# A fitted model's guesses for materials that may not exist

We ran ML-r²SCAN on BaCu2Al5 (Immm) and found that its small-sphere absorption in water over the 700–1350 nm range is 4.70 μm²/μm³.
When La3Pd4Rh2 (No. 12) is calculated with ML-r²SCAN, the small-sphere absorption in water over the 700–1350 nm range is 4.46 μm²/μm³.
We ran ML-r²SCAN on Ho4Ni3Zn (No. 25) and found that its small-sphere absorption in water over the 700–1350 nm range is 5.09 μm²/μm³.
When YbNd3Al2Ga6 (No. 194) is calculated with ML-r²SCAN, the small-sphere absorption in water over the 700–1350 nm range is 4.90 μm²/μm³.
We ran ML-r²SCAN on Sc2B2S (P-6m2) and found that its small-sphere absorption in water over the 700–1350 nm range is 9.4 μm²/μm³.
When Zr2CoCuGe2 (P3m1) is calculated with ML-r²SCAN, the small-sphere absorption in water over the 700–1350 nm range is 2.49 μm²/μm³.
When MgRu2 (No. 227) is calculated with ML-r²SCAN, the small-sphere absorption in water over the 700–1350 nm range is 2.83 μm²/μm³.
We ran ML-r²SCAN on ErRhBi (No. 216) and found that its small-sphere absorption in water over the 700–1350 nm range is 10.9 μm²/μm³.